Estimated by a model fitted to DFT

R-3m Bi2GeTe4(0001) on Pnma MgB4(100) was studied in estimated r2SCAN+rVV10, where its interfacial work of separation equals 0.5 J/m2.
Within estimated r2SCAN+rVV10, a Ca$_3$PN (110)/As$_2$S$_3$ (010) stack is found to have an interfacial work of separation of 0.75 J/m2.